Estimated by a model fitted to DFT

Formula; System; Theory; Association energy (positive = bound) for (Be_{Si}-Sn_{Ge})′′ from Be_{Si}′′ + Sn_{Ge}× [eV]
zinc blende SiGe; nearest-neighbor Be_{Si}–Sn_{Ge} pair, an ordered alloy; ML-predicted HSE; 0.03